The following values are all machine-learning estimates of the named functional's results, rather than calculations or measurements. Some random noise has been added.

For reference, the estimated HSE06 stepwise interstitial binding energy for the Hf interstitial added to a cluster of three P substituted next to a vacancy in silicon (remark: all defects neutral) is 3.22 eV.
With the estimated r2SCAN functional, the interfacial segregation energy for substitutional P at the interface between Pd5In3 (relaxed from COD 1539292) and Si(111) (remark: an idealized interface) works out to about -0.8 eV.
For the Os (hcp)/Si(111) heterointerface hosting the Zn_Si substitutional defect (remark: an idealized interface), the segregation energy (minimum dopant energy over interface sites minus its energy within the semiconductor) expected from estimated r2SCAN is -1.8 eV.
Next is Ga substituting for Si at an interface site in the TiIr3 (relaxed from COD 1523588)/Si(001) stack (remark: an idealized interface), where estimated r2SCAN puts the segregation energy (minimum dopant energy over interface sites minus its energy within the semiconductor) at -0.5 eV.
The value we adopt for the estimated HSE06 total binding energy (neutral cluster relative to all its separate neutral parts, positive if bound) of a vacancy decorated with one S and two Ga on adjacent substitutional sites in germanium is 4.0 eV.
Based on estimated r2SCAN, the energy of segregation (dopant at the optimal interface site minus dopant in the semiconductor) for the Al (fcc)/SiGe(110) heterointerface hosting Pd at an interstitial site (remark: an idealized interface) is estimated at -2.2 eV.
The estimated r2SCAN value of the relaxed separation energy per unit area for Au(111) on Ni2Si(210) (Co2Si structure) with 9.7e14 atoms/cm² of Al trapped beneath the film (remark: not checked against measurements) is 2.11 J/m2.
At the estimated HSE06 level, the pair binding energy (energy of the isolated neutral defects minus that of the neutral pair) for H at an interstitial site as a nearest neighbour of a single N atom replacing Ge in SiGe is about 2.7 eV.
Using estimated HSE06, we find that the pair dissociation energy (energy needed to split the neutral pair into isolated neutral defects) for one vanadium atom in place of a host Mo atom in the first coordination shell of Na at a site normally held by Mo in bulk 2H-MoS2 is about 0.25 eV.
